{"formula": "CsRb2PaO4", "sg": "Pna21", "xc": "ML-r2SCAN, quasi-harmonic to first order", "mean linear thermal expansion at 300 K by r2SCAN [10⁻⁶/K]": 16.3}